Estimates, from a fitted model

Columns: ML-estimated work function [eV]; ML-estimated tensile modulus [GPa]; ML-estimated Debye temperature [kelvins]
CaCuInF | 3.7 75 290
In₃NiO | 4.1 96 230
La0.08Sr0.92B6 | 3.0 265 800
Cr₁.₉₅Sb₀.₀₅O₃ | 4.9 293 690
NiCu(SiN₂)₂ | 5.5 232 640
AgBi₀.₂₂Sb₀.₇₈Te₂ | 4.9 53 170
Sr₂₁In₉O₇ | 2.9 62 230
Na₂₄Ge₁₃₆ | 4.1 72 280
Te₄Ir₃ | 5.0 103 210
Zn₀.₉₄Ag₀.₀₆ | 4.3 98 310
EuCr2P3S11 | 5.0 41.8 260
W₀.₉₂Si₀.₀₈S₂ [P6₃/mmc] | 5.2 98 260
La₀.₀₅Ca₀.₉₅B₆ | 2.9 217 830
AsCr3GaO22Tl18 | 4.8 40.4 170
Nb0.916BGa | 4.2 291 520
MgSe₆ | 5.1 29.5 170
Fe₀.₆₅Ba₀.₃₅MnO₃ [R3̄c] | 5.0 146 430
CaGa2Ge2 | 3.9 91 320
SrCu | 2.7 25.7 170
Cs₂Te₀.₆Se₀.₄ | 2.4 14.3 110
NiTaS₃ | 5.4 77 260
Mn₀.₀₁Cr₀.₉₉ | 4.5 277 610
TlCd₀.₉₉Mn₀.₀₁Br₃ | 4.9 25.1 130
PbBi₁.₁Sb₀.₉Si₄ | 4.5 67 220